Output of a DFT surrogate for possibly hypothetical materials

ZnS2O6Cl2 (space group P-3); ML-DFT (r2SCAN) (remark: without LO-TO splitting); top optical phonon 1255 cm⁻¹
Ca4CdO5 (space group C2/m); ML-r2SCAN+U (remark: without LO-TO splitting); top optical phonon 483 cm⁻¹